Surrogate-model predictions

polar orthorhombic HfO2, single Lu atom replacing Hf as a nearest neighbour of Zr substituting for Hf; ML-estimated HSE06; binding energy, neutral complex from neutral partners -0.01 eV